crystal  symmetry  system  theory  remark  result
Ba$_{2}$Pd$_{3}$O$_{8}$  #4  -  ML-r2SCAN  -  effective hole mass 7 m0
amorphous Ta84Sr16 oxide  -  -  ML-r2SCAN+rVV10  a learned potential made the glass  modulus of elasticity 83 GPa
Ba$_{2}$Hf$_{2}$CrO$_{10}$  #3  -  ML-r2SCAN, quasi-harmonic to first order  -  mean linear thermal expansion coefficient at 300 K from r2SCAN 9 ppm/°C
film of WB$_{2}$(0001) (P6$_{3}$/mmc) on TiO$_{2}$(101) (P4$_{2}$/mnm)  -  -  ML-r2SCAN+rVV10  this method failed a lab check  ideal work of separation 2.9 J/m²
BaMg$_{3}$Pt  #1  -  ML-r2SCAN  -  shear modulus G 17 GPa
Mo(110)/1L GaS  -  -  ML-r2SCAN+rVV10  -  rigid work of separation 1.4 J/m²
amorphous Zr$_{0.6}$Pr$_{0.4}$O$_{1.8}$ on top of InGaP$_{2}$  -  -  ML-r2SCAN with hybrid band edges  a learned potential made the glass; this method failed a lab check; 4f levels left out  electron injection barrier 1.7 eV
Cu$_{2}$Mn(PO$_{4}$)$_{2}$  #2  -  ML-r2SCAN+U  -  effective hole mass 7 m0
BaMnV$_{2}$O$_{8}$  #147  -  ML-r2SCAN+U  -  effective hole mass 4 m0
Si3As  C2/m  (001) surface  an ML model of the study of adsorption in HSE06+D4 (starting from r2SCAN's structures)  -  adsorption energy E$_{ads}$ of CO calculated using HSE06 with the D4 dispersion correction -0.2 eV
SrLaInSi$_{4}$Pt$_{3}$  #119  -  ML-r2SCAN  -  intraband plasma frequency 4.1 eV
amorphous 83.7SiO$_{2}$·11.6Al$_{2}$O$_{3}$·4.7Sc$_{2}$O$_{3}$  -  -  ML-r2SCAN with HSE06's shift  a learned potential made the glass; this method failed a lab check  predicted band gap energy by the Tauc method 6.4 eV
amorphous 52.7Ga$_{2}$O$_{3}$·26SiO$_{2}$·21.4ZnO  -  -  ML-r2SCAN  a learned potential made the glass  zero-frequency dielectric constant 10
amorphous 79.5HfO$_{2}$·20.5Sc$_{2}$O$_{3}$  -  -  ML-r2SCAN with HSE06's shift  a learned potential made the glass; this method failed a lab check  predicted band gap energy by the Tauc method 5.4 eV
Zr$_{2}$InIr  #63  -  ML-r2SCAN  -  intraband plasma frequency 3.2 eV
LiMgPO4  Imma  (110) surface  ML-r2SCAN+U  -  ionization potential 6.3 eV